Estimated by a model fitted to DFT

Calculations on Ibam V6Si5(010) on Pm-3m TaIr3(100) with ML-r2SCAN+rVV10 yield a work of interfacial separation of 5.52 J/m².
Calculations on orthorhombic YGe3(010) on a tetragonal MoO2(100) substrate with ML-r2SCAN+rVV10 yield a work of interfacial separation of 2.43 J/m².
With ML-r2SCAN+rVV10, we obtain for tetragonal PdHg(101) on an orthorhombic Sr3P4(010) substrate (remark: this method failed a lab check: work of separation) a work of interfacial separation of 1.09 J/m².
Calculations on C15 YNi2(100) on a hexagonal Pt2Si3(0001) substrate with ML-r2SCAN+rVV10 yield a work of interfacial separation of 3.58 J/m².
Calculations on tetragonal BaWO4(101) on an orthorhombic NaAlF4(010) substrate with ML-r2SCAN+rVV10 yield a work of interfacial separation of 0.56 J/m².
Calculations on cubic Si(110) on an orthorhombic TlF(001) substrate with ML-r2SCAN+rVV10 yield a work of interfacial separation of 1.11 J/m².
Calculations on hcp Er(0001) on an orthorhombic YGe(111) substrate with ML-r2SCAN+rVV10 yield a work of interfacial separation of 2.24 J/m².
Calculations on Fm-3m HoTe(100) on Pnma CoB(001) with ML-r2SCAN+rVV10 yield a work of interfacial separation of 2.14 J/m².
With ML-r2SCAN+rVV10, we obtain for P-6m2 WC(10-10) on Pnma PdSi(111) a work of interfacial separation of 3.07 J/m².
Calculations on tetragonal Ir3Si(001) on a hexagonal Ta2AlC(0001) substrate with ML-r2SCAN+rVV10 yield a work of interfacial separation of 7.01 J/m².
Calculations on Ba(110) on ZrO2(100) (polar orthorhombic hafnia structure) with ML-r2SCAN+rVV10 (remark: this method failed a lab check: a work of adhesion's change between two substrates) yield a work of separation (WoS) of 1.4 J/m².
Calculations on orthorhombic Ag2SO4(011) on a tetragonal ZnGeAs2(110) substrate with ML-r2SCAN+rVV10 yield a work of interfacial separation of 1.06 J/m².
With ML-r2SCAN+rVV10, we obtain for cubic YbHg(111) on a cubic ThN(100) substrate a work of interfacial separation of 1.55 J/m².
With ML-r2SCAN+rVV10, we obtain for cubic Fe(100) on a tetragonal MoSi2(101) substrate a work of interfacial separation of 4.08 J/m².
Calculations on I4/mmm MoSi2(101) on Fm-3m Pt(110) with ML-r2SCAN+rVV10 yield a work of interfacial separation of 4.67 J/m².
With ML-r2SCAN+rVV10, we obtain for rhombohedral Bi(0001) on a L12 HfIr3(100) substrate a work of interfacial separation of 2.76 J/m².
With ML-r2SCAN+rVV10, we obtain for Co(0001) on top of W2C(111) (remark: this method has passed no lab check, and failed one on pairs that react) a work of separation (WoS) of 3.89 J/m².
Calculations on Tl(0001) on top of WSi-terminated W5Si3(110) with ML-r2SCAN+rVV10 (remark: this method has passed no lab check, and failed one on pairs that react) yield a work of separation (WoS) of 1.93 J/m².
With ML-r2SCAN+rVV10, we obtain for β-BeO2H2(001) on an orthorhombic CaBr2(110) substrate a work of interfacial separation of 0.55 J/m².
Calculations on P63/mmc Sr(0001) on P-3m1 SnS2(0001) with ML-r2SCAN+rVV10 (remark: this method failed a lab check: work of separation) yield a work of interfacial separation of 1.67 J/m².
With ML-r2SCAN+rVV10, we obtain for fcc Ni(111) on a cubic ScPd3(100) substrate a work of interfacial separation of 3.89 J/m².
With ML-r2SCAN+rVV10, we obtain for F-43m GaSb(100) on F-43m GaAs(100) a work of interfacial separation of 1.07 J/m².
Calculations on fcc Pb(100) on a cubic Na2Se(110) substrate with ML-r2SCAN+rVV10 (remark: this method failed a lab check: work of separation) yield a work of interfacial separation of 0.44 J/m².
Calculations on orthorhombic Ir2Si(001) on a tetragonal ZnCN2(110) substrate with ML-r2SCAN+rVV10 (remark: this method failed a lab check: work of separation) yield a work of interfacial separation of 0.96 J/m².
With ML-r2SCAN+rVV10, we obtain for I4/mcm CuAl2(110) on P63/mmc Be(10-10) a work of interfacial separation of 2.48 J/m².
With ML-r2SCAN+rVV10, we obtain for hexagonal AlN(10-10) on a β-Ba2TiO4(001) substrate a work of interfacial separation of 1.22 J/m².
With ML-r2SCAN+rVV10, we obtain for cubic ScPt3(110) on a rhombohedral CuInO2(11-20) substrate (remark: this method failed a lab check: work of separation) a work of interfacial separation of 2.73 J/m².
Calculations on tetragonal Tb2O2Te(103) on a rhombohedral Bi2Te2Se(0001) substrate with ML-r2SCAN+rVV10 yield a work of interfacial separation of 0.38 J/m².
With ML-r2SCAN+rVV10, we obtain for β-Ba2TiO4(001) on a scheelite-type CaZnF4(101) substrate a work of interfacial separation of 0.98 J/m².
Calculations on P-421c Pd4S(100) on Pm-3m Ni3Si(110) with ML-r2SCAN+rVV10 yield a work of interfacial separation of 4.11 J/m².
With ML-r2SCAN+rVV10, we obtain for P6/mmm YSi2(10-10) on Pmn21 AgCu2PS4(010) (remark: this method failed a lab check: work of separation) a work of interfacial separation of 0.69 J/m².
With ML-r2SCAN+rVV10, we obtain for hexagonal Hf(10-10) on a cubic TmAu(100) substrate a work of interfacial separation of 3.29 J/m².